Estimates for ideal, clean interfaces

We ran ML-predicted r²SCAN+rVV10 on a P-62m Pt2Ge(10-11)/I4_1/amd WB(001) stack and found that its work of separation is 3.11 J/m².